Surrogate-model predictions

Task: estimate the estimated HSE06 result for a complex of Sr at a site normally held by Zr and the Fe interstitial at nearest-neighbour separation in monoclinic ZrO2.
Answer: association energy for Sr_Zr(-2) + Fe_i(0) → Sr_Zr–Fe_i(-2) 0.33 eV

Q: What does ML-estimated HSE06 hybrid DFT give for Ti on Si's site next to vanadium (V, which isn't a vacancy) on Si's site in 4H-SiC [P63mc]?
A: The binding energy (positive if they attract) (Ti_Si(0) + vanadium_Si(+1) → Ti_Si–vanadium_Si(+1)) is 0.19 eV.

Task: estimate the ML-HSE06 result for substitutional lithium on the hafnium sublattice beside beryllium substituting for hafnium in ferroelectric orthorhombic HfO2.
Answer: binding energy (attraction positive) for Be_Hf(-2) + Li_Hf(-1) → Be_Hf–Li_Hf(-3) 0.87 eV

Task: estimate the ML-predicted HSE06 result for the first-neighbour pair formed by the F_i defect and Ga substituting for Zr in HfZrO4 [Pc] (an ordered alloy).
Answer: binding energy (positive if they attract) (Ga_Zr(0) + F_i(0) → Ga_Zr–F_i(0)) 1.22 eV